# Approximate values from a learned model for known or invented materials

With ML-r2SCAN, we obtain for HfPt2PbO8 (P21212) (at 300 K) a lattice thermal conductivity κ_pure of isotopically pure material of 9.8 W/mK.